Machine-learning estimates, not calculations

formula & functional & remark & work per unit area to separate the interface into two free surfaces [J m-2] \\
\hline
V3B2(201)/Ni(100) junction & estimated r2SCAN+rVV10 & - & 5.1 \\
P4/mmm TaRu(111) on I-42d AgGaSe2(110) & estimated r2SCAN+rVV10 & this method failed a lab check: work of separation & 2.5 \\